Machine-learning estimates, not calculations

film of fcc Cu (111) on cubic InP (110) by ML-r2SCAN+rVV10 (remark: this method failed a lab check: work of separation) -> ideal work of separation (W_sep) 1.69 J/m^2
film of γ-Ni (111) on rhombohedral Ga₂O₃ (0001) by ML-r2SCAN+rVV10 (remark: this method failed a lab check: work of separation) -> ideal work of separation (W_sep) 1.54 J/m^2
film of cubic LaSn₃ (111) on hexagonal Sr (0001) by ML-r2SCAN+rVV10 -> ideal work of separation (W_sep) 1.47 J/m^2
film of orthorhombic Y₄C₅ (010) on hexagonal NbSi₂ (101̄0) by ML-r2SCAN+rVV10 -> ideal work of separation (W_sep) 3.49 J/m^2